{"compound": "InP/In0.875Al0.0625Ga0.0625P on InP(001)", "method": "ML-HSE06 + SOC", "remark": "this method failed a lab check", "CBO (In₀.₈₇₅Al₀.₀₆₂₅Ga₀.₀₆₂₅P − InP) [eV]": 0.1}
{"compound": "Cmcm ZrSi2(010) on P-421m BaTe3(100)", "method": "ML-r2SCAN+rVV10 with HSE06 band edges", "remark": "this method failed a lab check", "n-type barrier height [eV]": 0.8}
{"compound": "Rb6Nd2MgAs2O10", "space_group": "P2/c", "method": "ML-r²SCAN", "modulus of elasticity in shear [GPa]": 24}
{"compound": "Ti₂CCl₂/single-layer MoSi₂N₄ contact", "method": "ML-r2SCAN+rVV10", "energy per unit area to separate the interface into unrelaxed slabs [J/m2]": 0.3}